At the ML-DFT-r2SCAN level, TiTa6W5 (P2/m, no. 10) shows a bulk over shear modulus of 3.04.
According to ML-DFT-r2SCAN, ZrTaRu4 (F-43m, no. 216) has a states at Fermi level of 0.96 per eV per atom.